Machine-learning estimates, not calculations

## orthorhombic LaRh(010)/trigonal MgAl₂C₂(0001) interface
surrogate r2SCAN+rVV10 results
remark: this method failed a lab check: work of separation
work per unit area to separate the interface into two free surfaces: 1.59 J m⁻²

## Fm-3m Cu(110) on Fm-3m PaAs(100)
surrogate r2SCAN+rVV10 results
work per unit area to separate the interface into two free surfaces: 2.21 J m⁻²

## tetragonal Gd₂BiO₂(101)/cubic K(110) interface
surrogate r2SCAN+rVV10 results
work per unit area to separate the interface into two free surfaces: 0.92 J m⁻²

## W(100) (Im-3m)/cubic ScSe(100) interface
surrogate r2SCAN+rVV10 results
work per unit area to separate the interface into two free surfaces: 2.26 J m⁻²

## tetragonal Nb₅Si₃(110)/hexagonal Tc(10-10) interface
surrogate r2SCAN+rVV10 results
work per unit area to separate the interface into two free surfaces: 4.82 J m⁻²

## hexagonal NbSe₂(0001)/hexagonal Pt₂Si₃(0001) interface
surrogate r2SCAN+rVV10 results
work per unit area to separate the interface into two free surfaces: 1.25 J m⁻²

## I4/mcm Fe2B(101) on Fd-3m Ge(110)
surrogate r2SCAN+rVV10 results
remark: this method failed a lab check: work of separation
work per unit area to separate the interface into two free surfaces: 2.53 J m⁻²

## rhombohedral Ba₂BiSbO₆(10-14)/orthorhombic LaLuO₃(001) interface
surrogate r2SCAN+rVV10 results
work per unit area to separate the interface into two free surfaces: 2.41 J m⁻²

## Rh(111) on Ga-ended Ti2GaC(0001) (211 MAX structure)
surrogate r2SCAN+rVV10 results
remark: this method has passed no lab check, and failed one on pairs that react
reversible work per unit area to separate the interface into two free surfaces: 4.48 J m⁻²

## Fm-3m NiSi2(111) on Im-3m W(111)
surrogate r2SCAN+rVV10 results
work per unit area to separate the interface into two free surfaces: 4.2 J m⁻²

## cubic LuIr₂(100)/rhombohedral Y₂C(0001) interface
surrogate r2SCAN+rVV10 results
work per unit area to separate the interface into two free surfaces: 3.26 J m⁻²

## orthorhombic LaRhO₃(100)/orthorhombic NdScO₃(100) interface
surrogate r2SCAN+rVV10 results
work per unit area to separate the interface into two free surfaces: 3.17 J m⁻²

## orthorhombic Pd₃Te₂(010)/tetragonal KrF₂(101) interface
surrogate r2SCAN+rVV10 results
remark: this method failed a lab check: work of separation
work per unit area to separate the interface into two free surfaces: 1.84 J m⁻²

## cubic YRh₂(100)/trigonal La₂O₃(01-11) interface
surrogate r2SCAN+rVV10 results
remark: this method failed a lab check: work of separation
work per unit area to separate the interface into two free surfaces: 1.47 J m⁻²

## orthorhombic YSi(010)/cubic LiI(111) interface
surrogate r2SCAN+rVV10 results
remark: this method failed a lab check: work of separation
work per unit area to separate the interface into two free surfaces: 0.82 J m⁻²

## rhombohedral SbI₃(01-12)/tetragonal KrF₂(101) interface
surrogate r2SCAN+rVV10 results
work per unit area to separate the interface into two free surfaces: 0.37 J m⁻²